| formula | symmetry | method | predicted min. direct gap (incl. SOC) [eV] |
|---|---|---|---|
| Cs$_3$InCe$_2$S$_6$ | C2/m, monoclinic | ML-r2SCAN+rVV10 | 0.5 |
| Ba(S$_3$)F | P2$_1$/m, monoclinic | ML-GW (G₀W₀@r2SCAN) | 3.6 |
| MgTa2O6 | Pnma | ML-r2SCAN | 4.1 |
| CaMgTe$_2$ | R$\bar{3}$m, rhombohedral | ML-HSE06 | 3.0 |
| CsNaAg$_2$Cl$_4$ | I222, orthorhombic | ML-HSE06 | 3.7 |
| NaAuThTe$_3$ | Cmcm, orthorhombic | ML-HSE06 | 1.4 |
| Ba$_3$SnCl$_8$ | I4/mmm, tetragonal | ML-HSE06 | 4.8 |
| C18H8F16Cl2O4 | P-1 | ML-r2SCAN+rVV10 | 3.0 |
| K2PtTe2 | Immm | ML-HSE06 | 2.1 |
| Rb$_2$AgSbCl$_6$ | P2$_1$/c, monoclinic | ML-HSE06 | 3.1 |
| KHC$_4$O$_4$Cl$_2$ | P1, triclinic | ML-HSE06 | 4.4 |
| CsAgSrBr$_4$ | P2$_1$/m, monoclinic | ML-r2SCAN+rVV10 | 3.4 |
| BaCaSe$_2$ | I4$_1$/amd, tetragonal | ML-r2SCAN+rVV10 | 2.3 |
| CdPbI₂Br₂Cl₂ | P1̄ | ML-r2SCAN+rVV10 | 1.0 |
| CuSb$_5$Se$_8$ | P$\bar{4}$2m, tetragonal | ML-HSE06 | 1.0 |
| CaFBr | P4/nmm, tetragonal | ML-r2SCAN+rVV10 | 5.6 |
| C$_{10}$H$_{18}$MgN$_{12}$O$_6$ | P$\bar{1}$, triclinic | ML-r2SCAN+rVV10 | 3.5 |
| Na$_3$Cs$_3$HgCl$_8$ | C2/c, monoclinic | ML-r2SCAN+rVV10 | 3.1 |
| CsPaN$_2$ | R$\bar{3}$m, rhombohedral | ML-HSE06 | 2.7 |
| orthorhombic ZrMo$_2$O$_8$ | - | ML-GW (G₀W₀@r2SCAN) | 5.5 |
| CsKAg$_3$RhSe$_4$ | Cmcm, orthorhombic | ML-r2SCAN+rVV10 | 0.5 |
| Na2WRuO6 | Pnn2 | ML-r2SCAN | 0.4 |
| BaLiTaSe$_4$ | P2$_1$/m, monoclinic | ML-HSE06 | 2.5 |
| AgIn$_2$AsS$_2$ | I$\bar{4}$m2, tetragonal | ML-HSE06 | 0.8 |
| SrThV$_2$S$_8$ | P1, triclinic | ML-r2SCAN+rVV10 | 1.3 |
| Fr2LiGaP2 | Ibam | ML-HSE06 | 1.9 |
| CsAlAs | P6$_3$mc, hexagonal | ML-GW (G₀W₀@r2SCAN) | 1.5 |
| Na$_2$KLaCl$_6$ | R$\bar{3}$, rhombohedral | ML-r2SCAN+rVV10 | 5.3 |
| AgAuI$_2$Br$_2$ | C2/c, monoclinic | ML-HSE06 | 1.3 |
| AuN₂Se | P1̄, No. 2 | ML-HSE06 | 2.0 |
| NaCuTcBO$_6$ | P2/m, monoclinic | ML-HSE06 | 1.7 |
| KTl$_2$PaF$_8$ | I$\bar{4}$m2, tetragonal | ML-r2SCAN | 3.4 |